Estimates, from a fitted model

Columns: ML-estimated band gap energy [electronvolts]; ML-estimated modulus of compression [GPa]; ML-estimated characteristic Debye temperature [K]; ML-estimated formation enthalpy [eV atom⁻¹]; ML-estimated melting point T_m [kelvins]
Pb0.58SeSn0.42: 0.11, 52, 183, -0.47, 1197
Si3N3.85Te0.15: 5.0, 224, 870, -1.22, 2185
K2Ge3O7: 4.6, 87, 446, -2.08, 1375
BaSe2S0.09O2.91: 3.6, 38.2, 228, -1.73, 1038
RbSmTe2: 2.2, 28.3, 172, -1.60, 1540
ScMn3Se3: 1.0, 54, 267, -0.95, 1367
Zr1.8228P0.0372CuS4: 1.2, 90, 301, -1.49, 1640
SrPbSO: 2.2, 45.4, 205, -1.80, 1383
NiSe0.08O0.92: 3.1, 182, 547, -1.19, 1972
InSeBr: 2.5, 19.9, 147, -0.82, 910
H3O2RbS6: 3.0, 10.9, 198, -0.52, 387
SiPrSe3: 2.0, 51, 226, -1.41, 1408
Co2Gd2O3Se2: 1.4, 81, 267, -2.16, 1719
Sm3.8Dy0.2GaSbS9: 2.2, 64, 274, -1.75, 1490
Zn11PN9: 2.0, 147, 462, -0.24, 1535
CuAg2O2: 1.0, 95, 196, -0.41, 1105
Tl4Zn3Sb2As8S20: 1.9, 23.3, 189, -0.35, 755
Pb0.78Sr0.22Se (space group Fm-3m): 0.68, 51, 181, -0.86, 1408
Bi2BaSe4: 0.66, 35.2, 169, -0.87, 1189
Cd2Ir2O7: 0.07, 200, 407, -1.05, 1471
Ba5FeB14O27: 3.5, 53, 374, -2.83, 1210
Na2Si1.6Ge0.4Se5: 2.6, 20.9, 192, -0.84, 830
KTaS2O7: 4.4, 26.7, 282, -2.05, 1025
Rb2Hg(SeO3)2: 3.7, 34.6, 211, -1.26, 819
Er2O2(SO4): 6.9, 133, 400, -3.05, 1796
K2Mg2Cd5Ge2Se12: 2.3, 29.4, 185, -0.86, 1103
Mg0.89Sn0.11O: 5.8, 142, 743, -2.89, 2221
K3AgSi3Se8: 2.5, 19.3, 175, -0.89, 886
AlCd2AgTe4: 1.6, 41.6, 168, -0.45, 1159
Mg0.75Zn0.25H2: 4.3, 42.6, 581, -0.16, 767
Li2Cd3S4O12: 5.0, 40.1, 299, -1.60, 921
Cd0.6Mg2.4P2: 1.8, 58, 383, -0.70, 1549